Estimates for ideal, clean interfaces

Li(110) (Im-3m) on top of Hf3Si2(110) (P4/mbm) / estimated r²SCAN+rVV10 / work of separation: 2.2 J/m²
Zr3AlN(001) (Cmcm) on top of HfZrO4(110) (P-1) [baddeleyite (110)] / estimated r²SCAN+rVV10 (remark: this method failed a lab check: work of separation) / work of separation: 2.2 J/m²
MoO2(100) (P2_1/c) on top of CoSi2(111) (Fm-3m) / estimated r²SCAN+rVV10 / work of separation: 1.7 J/m²
Zr2Si(211) (I4/mcm) on top of SrSn(010) (Cmcm) / estimated r²SCAN+rVV10 / work of separation: 1.3 J/m²
P-3m1 Co2AlSi2(11-20) on I4/mmm Pt2Si(112) / estimated r²SCAN+rVV10 / work of separation: 3.1 J/m²
P63mc CdS(11-20) on Pnnm OsSb2(010) / estimated r²SCAN+rVV10 / work of separation: 0.6 J/m²
PrHg(110) (Pm-3m) on top of Gd2BiO2(101) (I4/mmm) / estimated r²SCAN+rVV10 / work of separation: 1.6 J/m²
Cu(110) (Fm-3m) on top of TaN(10-11) (P-62m) / estimated r²SCAN+rVV10 / work of separation: 2.7 J/m²
Re(10-10) (P6_3/mmc) on top of GeO2(110) (P4_2/mnm) / estimated r²SCAN+rVV10 (remark: this method failed a lab check: work of separation) / work of separation: 1.9 J/m²
LuRh2(100) (Fd-3m) on top of 4H SiC(10-10) / estimated r²SCAN+rVV10 (remark: this method failed a lab check: work of separation) / work of separation: 3.4 J/m²
Tc(10-10) (P6_3/mmc) on top of AuZn(110) (Pm-3m) / estimated r²SCAN+rVV10 / work of separation: 3.3 J/m²
KLaO2(0001) (R-3m) on top of Cs2HgO2(110) (I4/mmm) / estimated r²SCAN+rVV10 / work of separation: 0.4 J/m²
CoCr2O4(110) (Fd-3m) on top of TlBr(110) (Pm-3m) / estimated r²SCAN+rVV10 / work of separation: 0.7 J/m²
FePt(001) (P4/mmm) on top of ZnO(11-20) (P6_3mc) / estimated r²SCAN+rVV10 (remark: this method failed a lab check: work of separation) / work of separation: 1.9 J/m²
Sc2C(0001) (P-3m1) on top of TbZn(100) (Pm-3m) / estimated r²SCAN+rVV10 / work of separation: 2.3 J/m²
Sn(100) coating on NiGe(111) / estimated r²SCAN+rVV10 (remark: this method has passed no lab check, and failed one on pairs that react) / work of separation: 1.3 J/m²
La(0001) (P6_3/mmc) on top of Ni2In3(01-11) (P-3m1) / estimated r²SCAN+rVV10 / work of separation: 2.3 J/m²
P63/mmc Os(0001) on P4/nmm LaCuOSe(100) / estimated r²SCAN+rVV10 (remark: this method failed a lab check: work of separation) / work of separation: 1.9 J/m²
P4/nmm WO3(001) on Fdd2 Ba3P4(110) / estimated r²SCAN+rVV10 / work of separation: 1 J/m²
Sc5Ge3(10-10) (P6_3/mcm) on top of NaErS2(10-14) (R-3m) / estimated r²SCAN+rVV10 (remark: this method failed a lab check: work of separation) / work of separation: 1.4 J/m²
P6/mmm SrPd5(0001) on I4/mmm NbGa3(001) / estimated r²SCAN+rVV10 / work of separation: 4 J/m²
PdCoO2(0001) (R-3m) on top of SnSe2(0001) (P-3m1) / estimated r²SCAN+rVV10 (remark: this method failed a lab check: work of separation) / work of separation: 2.6 J/m²
TaN(11-20) (P-62m) on top of PtGeSe(010) (Pca2_1) / estimated r²SCAN+rVV10 (remark: this method failed a lab check: work of separation) / work of separation: 0.6 J/m²
Al(111) (Fm-3m) on top of FePd(101) (P4/mmm) / estimated r²SCAN+rVV10 / work of separation: 3.3 J/m²
MgB2(0001) (P6/mmm) on top of CaMg2Sb2(0001) (P-3m1) / estimated r²SCAN+rVV10 (remark: this method failed a lab check: work of separation) / work of separation: 1.7 J/m²
Y2BiO2(001) (I4/mmm) on top of SnO(001) (P4/nmm) / estimated r²SCAN+rVV10 (remark: this method failed a lab check: work of separation) / work of separation: 1.2 J/m²
WS2(0001) (P6_3/mmc) on top of Na2O(111) (Fm-3m) / estimated r²SCAN+rVV10 / work of separation: 0.3 J/m²
Pm-3m LaPd3(100) on Fm-3m CaSe(100) / estimated r²SCAN+rVV10 (remark: this method failed a lab check: work of separation) / work of separation: 1.3 J/m²
InP(110) (F-43m) on top of PbClF(001) (P4/nmm) / estimated r²SCAN+rVV10 / work of separation: 0.4 J/m²
OsSb2(010) (Pnnm) on top of Ag2MoO4(111) (Fd-3m) / estimated r²SCAN+rVV10 / work of separation: 1.4 J/m²
Pbcn W2C(101) on P63/mmc Tl(0001) / estimated r²SCAN+rVV10 / work of separation: 2.2 J/m²
NbO(110) (Pm-3m) on top of SrP(10-10) (P-62m) / estimated r²SCAN+rVV10 (remark: this method failed a lab check: work of separation) / work of separation: 1.6 J/m²